Surrogate-model predictions

Bi on C's site next to P on C's site in 4H-SiC (P63mc) was studied in ML-estimated HSE06 (remark: shallow levels aren't counted), where its thermodynamic charge transition level (+2/0) from the valence band equals 2.24 eV. A vacancy on the In sublattice and the Ba_In substitutional defect side by side in bixbyite In2O3 was studied in estimated HSE06 (remark: shallow levels aren't counted), where its ε(0/-1) above the valence band maximum equals 1.48 eV. A vacancy of O next to interstitial N in monoclinic HfO2 (P21/c) was studied in ML-predicted HSE06 (remark: shallow levels aren't counted), where its position of the +5/+4 level above the VBM equals 0.64 eV. Within surrogate HSE06, Al on the Si site next to a vacant Si site in α-quartz SiO2 (remark: shallow levels aren't counted) is found to have a transition level above valence band (-4/-5) of 6.27 eV. Within ML-predicted HSE06, Al substituting for Ga and Re at a site normally held by Ga side by side in hexagonal GaN (remark: shallow levels aren't counted) is found to have a ε(0/-1) referenced to the valence band edge of 3 eV. Si at a site normally held by Mo immediately neighbouring Zn occupying one Mo site in 2H-MoS2 (P63/mmc) was studied in ML-estimated HSE06 (remark: shallow levels aren't counted), where its transition level for 0/-1 relative to the VBM equals 0.27 eV. Nb on W's site next to Ti on W's site in bulk 2H-WSe2 was studied in ML-HSE06 (remark: shallow levels aren't counted), where its transition level for -2/-3 relative to the VBM equals 1.17 eV. Within surrogate HSE06, an interstitial C atom next to interstitial K in hexagonal La2O3 (remark: shallow levels aren't counted) is found to have a thermodynamic charge transition level (+5/+3) from the valence band of 2.73 eV.